Values estimated by a neural network for possibly hypothetical materials (not simulated directly)

ML-r²SCAN predicts that Ga5Mn3Pu3Si4B3 [No. 2] has an estimated bandgap of 0.00 eV.